These notes report only estimates from a machine-learned model of what the named methods would give, not calculations or measurements. Some random noise has been added.

With ML-estimated r2SCAN, the relaxed interfacial work of separation for Ta(110)/TiAl-ended Ti3AlN(001) (antiperovskite structure) with 8.9 atoms of O per square nanometre between film and substrate (remark: not checked against measurements) is 2.08 J/m2.
The interfacial work of separation that ML-estimated r2SCAN assigns to Mo(110) deposited over S at 7.5 atoms per nm² on C-ended W2C(110) (ζ-Fe2N structure) (remark: not checked against measurements) is 0.8 J/m².
The value we adopt for the ML-estimated HSE06 pair stabilization energy (energy saved by combining two neutral defects into a neutral complex) of Sn at a site normally held by Si paired with Y at a site normally held by Si at nearest-neighbour distance in SiGe, ordered as zinc blende (the real alloy is random) is 0.0 eV.
The value we adopt for the ML-estimated r2SCAN+rVV10 relaxed adhesion energy (work per area to split the interface, minimized over which surface keeps the impurity) of Ga(010) in contact with WSi-ended W5Si3(110) (W5Si3 structure) across an interface containing S impurities at 7.0e14 cm⁻² (remark: this method has passed no lab check, and failed one on pairs that react) is 1.21 J/m2.
What does ML-estimated r2SCAN give for the segregation energy of one W atom in an interstitial position sitting between the Ni3Si film and the Ge(111) surface (remark: an idealized interface)? -2.9 eV.
The value we adopt for the ML-estimated r2SCAN segregation energy per atom (most stable interface position minus a position inside the semiconductor) of a single Na interstitial at the buried interface of Ti-covered Ge(110) (remark: an idealized interface) is -0.87 eV.
System: Si at a site normally held by Ga paired with the Ti interstitial at nearest-neighbour distance in β-Ga2O3 (remark: all defects neutral); functional: ML-estimated HSE06; pair binding energy: -0.9 eV.
Modelling a vacancy decorated with two Mg and two Al on adjacent substitutional sites in Si (Fd-3m) with ML-estimated HSE06, one finds that the total binding energy (energy released on assembling the neutral cluster from isolated neutral defects) is 5.8 eV.
Modelling a cluster of one Ga and one Mg substituted next to a vacancy in silicon (remark: all defects neutral) with ML-estimated HSE06, one finds that the total binding energy is 3.5 eV.
The value we adopt for the ML-estimated r2SCAN segregation energy (negative when the best interface site is more stable than a site inside the semiconductor) of substitutional Ga on the Si site in the interfacial region of TiSi/SiGe(001) (remark: an idealized interface) is -0.6 eV.
As for a complex of a vacancy on the O sublattice and one Re atom in place of a host Sc atom at nearest-neighbour separation in bixbyite Sc2O3, the pair binding strength (energy by which the neutral pair lies below its separate neutral constituents) with ML-estimated HSE06 comes out at 0.7 eV.
For reference, the ML-estimated r2SCAN work of adhesion (energy per area to part the interface into relaxed surfaces, leaving the impurity where the energy is lower) for In(101) deposited over 11.8 atoms/nm² of Mn on TaN-ended ε-Fe2N-type Ta2N(11-21) (remark: not checked against measurements) is about 2.65 J/m².
